Surrogate-model predictions for real and hypothetical materials (not simulated directly):

ML-r2SCAN meta-GGA run on Zn8N in No. 42 finished: predicted band gap = 0.00 eV
ML-r2SCAN meta-GGA run on SrZn2Ge2 in I4/mmm, (102) surface finished: work function = 3.31 eV